Estimates, from a fitted model

ML-estimated total thermal conductivity [W/(m K)]:
Cu$_4$GdBi$_3$S$_{10}$ | 0.62
Bi$_2$Cd$_2$Eu | 1.64
KNdZr$_2$O$_6$ | 2.83
Hg$_3$In$_2$S$_6$ | 0.86
Er$_3$S$_4$ | 4.41
YGaGeO$_5$ | 4.08
NaBi$_{0.7}$Sc$_{0.3}$Te$_2$ | 0.53
InSiS3 [R-3] | 1.66